# Surrogate-model predictions for real and hypothetical materials

When Mn5Si (Amm2, #38) is calculated with ML-DFT-r2SCAN, the A^U is 0.73.
We ran ML-r²SCAN+U on NiCr2O6 (P-1) and found that its A^U is 1.07.
We ran ML-DFT-r2SCAN on Ba3Mg2Ga4 (C2/m) and found that its A^U is 0.90.
We ran ML-DFT-r2SCAN on Ag5Ga2Sn (Immm) and found that its A^U is 1.55.